hexagonal MoTe2 [No. 187], substitutional Ir on the Mo site (IrMo)
functional: ML-r2SCAN+rVV10 with HSE06 band edges
remark: further charges may be stable
(0/-1) defect level above the top of the valence band: 0.71 eV

Fm-3m K2Te(111) on P63/mmc MoTe2(0001)
functional: ML-r2SCAN+rVV10 with HSE06 band edges
valence band lineup (K2Te measured from MoTe2): 0.44 eV

LuVO4 [I41/amd], Mg on Lu's site
functional: ML-r2SCAN with HSE06 band edges
remark: further charges may be stable
(0/-1) defect level above the top of the valence band: 0.93 eV

BeCdSn2As4 [I-4], Ni on Be's site
functional: ML-DD-RSH-CAM
remark: further charges may be stable
(+1/0) defect level above the top of the valence band: 0.06 eV

Ti(10-11) (P63/mmc) on MgSiAs2(110) (I-42d), coincidence cell 2
functional: ML-r2SCAN+rVV10 with HSE06 band edges
remark: this method failed a lab check
φBn: 0.55 eV

amorphous SiO2/HfO2 with an oxide layer of 50% Ce and 50% Y
functional: ML-r2SCAN meta-GGA
remark: a learned potential made the glass; this method failed a lab check; the HfO2 is largely crystalline
threshold-voltage change (ΔVTH): -0.450 V

orthorhombic Pt2ZrHf [No. 38]
functional: ML-DFT (PBEsol)
electrical resistivity at 300 K: 23.7 μΩ·cm

triclinic PuCuH2Cl8 [No. 2]
functional: ML-r2SCAN+rVV10
effective mass of holes: 7.3 m_0

CaEr2O4 [Pnma]
functional: ML-r2SCAN meta-GGA
high-frequency dielectric constant: 3.91

ZrC on 3C-SiC(001)
functional: ML-r2SCAN with HSE06 band edges
remark: this method failed a lab check
φBn: 0.26 eV

orthorhombic Rh3TiMg2 [No. 65], neutral vacancy on the Rh sublattice (VRh), Rh-rich
functional: ML-r2SCAN meta-GGA
E_form: 2.10 eV

V3Sn(110) (Pm-3n) on BN(0001) (P63/mmc)
functional: ML-r2SCAN+rVV10 with HSE06 band edges
remark: this method failed a lab check
φBn: 1.97 eV

crystalline TiInN2 in contact with a-ZrO2, interfacial oxygen 7 nm⁻²
functional: ML-r2SCAN meta-GGA
remark: a learned potential made the glass; this method failed a lab check
metal gate effective work function: 5.16 eV

orthorhombic Cu2Y2O5 [No. 55], (211)-oriented surface, from the bulk band edges
functional: ML-r2SCAN+U
VBM depth below vacuum: 5.19 eV

cubic HfCrRh2 [No. 225]
functional: ML-r2SCAN meta-GGA
B0: 192 GPa

orthorhombic Pt5IrMg6 [No. 65]
functional: ML-r2SCAN meta-GGA
plasma energy: 6.00 eV

orthorhombic ZrTl2O3 [No. 63], (110)-oriented surface
functional: ML-r2SCAN+rVV10
VBM depth below vacuum: 5.19 eV

NbAs2 [P21/c], As and Nb on each other's sites, charge: 0
functional: ML-r2SCAN meta-GGA
E_f (close antisite pair): 4.71 eV

MnZnGe [P4/nmm]
functional: ML-r2SCAN meta-GGA
modulus of rigidity (G): 38.5 GPa

AlPON2 [C2/c]
functional: an ML model of an optimally tuned hybrid with spin-orbit coupling
predicted band gap: 6.75 eV

Na3Mg2Zn2Al3S10 [I-42d], Na on S's site
functional: ML-r2SCAN with HSE06 band edges
remark: further charges may be stable
(0/-1) defect level above the top of the valence band: 3.54 eV

triclinic Ru2Ag3V3Ba4O20 [No. 2]
functional: ML-HSE06 with spin-orbit coupling where it matters, over all directions
conduction-band effective mass: 7.7 m_0

rhombohedral BiY3Li4S8 [No. 166], neutral vacancy on the Li sublattice (VLi), Li-rich
functional: ML-r2SCAN meta-GGA
E_form: 3.32 eV

V3OCl7 [Cm]
functional: ML-r2SCAN+U+rVV10
conduction-band effective mass: 14.6 m_0

Tl9P2Pd3O24 [P42/mcm]
functional: ML-r2SCAN meta-GGA
unscreened plasma frequency ωp from the r²SCAN functional: 1.31 eV

orthorhombic CoCs3I5 [No. 62]
functional: ML-r2SCAN+U+rVV10
effective mass of holes: 4.3 m_0

BiTaO4 [C2/c], Bi vacancy
functional: ML-HSE06 hybrid DFT
remark: further charges may be stable
(0/-1) defect level above the top of the valence band: 0.91 eV

tetragonal Sn2Zn9TiZr6 [No. 123]
functional: ML-r2SCAN meta-GGA
E_form: -0.34 eV per atom

orthorhombic Co3ReGe [No. 63]
functional: ML-r2SCAN meta-GGA
plasma energy: 2.99 eV

InGaAs (In fraction 0.0625)/GaAsP (P fraction 0.1875) heterojunction on a (001) GaAs substrate
functional: ML-HSE06 + spin-orbit coupling
remark: this method failed a lab check
conduction band lineup (GaAs0.8125P0.1875 measured from In0.0625Ga0.9375As): 0.19 eV

ZrN in contact with SiGe(110)
functional: ML-r2SCAN with HSE06 band edges
remark: this method failed a lab check
φBn: 0.75 eV

a-Zn0.7P0.3O1.45 gate dielectric on 4H-SiC
functional: ML-r2SCAN with hybrid band edges
remark: a learned potential made the glass; this method failed a lab check
conduction band discontinuity (Zn0.7P0.3O1.45 relative to 4H-SiC): 0.22 eV